These calculated values have been blurred a little, so none is exact.

Approximate HSE06 puts the dopant energy on the Al sublattice deep inside In₀.₅Al₀.₅P, relative to the primary interface site for B in place of Al, Ga or In at the interface of In0.5Al0.5P on In0.5Ga0.5P(001) (1.55×10¹⁴ per cm²) at 0.03 eV.
System: the In₀.₂₅Ga₀.₇₅As/GaAs(001) heterostructure with an interfacial As atom replaced by S (1.56×10¹⁴ per cm²); functional: approximate r²SCAN; site energy when replacing arsenic in the second atomic layer of GaAs, with the main interface site taken as zero: about 0.13 eV.
Approximate r²SCAN puts the energy of an interstitial in bulk Si relative to the main interface site for interstitial copper at the interface of Si₀.₅Ge₀.₅ grown on (001)-oriented silicon (1.69×10¹⁴ per cm²) (remark: another sort of site lies lower; the alloy is an ordered stand-in) at about 0.05 eV.
This section concerns the Br interstitial at the interface between Ge and the Si(111) substrate (1.95×10¹⁴ per cm²) (remark: another sort of site lies lower), whose energy of an interstitial in bulk Ge relative to the main interface site in approximate HSE06 is about 0.0 eV.
For the energy with respect to the main interfacial site when replacing silicon in the first atomic layer of Si₀.₇₅Ge₀.₂₅ of Sn in place of Ge or Si at the interface of Si0.75Ge0.25 on Si(001) (1.69×10¹⁴ per cm²) (remark: the alloy is an ordered stand-in), approximate r²SCAN yields 0.01 eV.
This section concerns Cl in an interfacial interstitial site of the Si-on-Si₀.₇₅Ge₀.₂₅(001) heterostructure (1.66×10¹⁴ per cm²) (remark: the alloy is an ordered stand-in), whose energy change on moving from the main interface site to an interstitial site in the interior of Si₀.₇₅Ge₀.₂₅ in approximate HSE06 is about 0.05 eV.
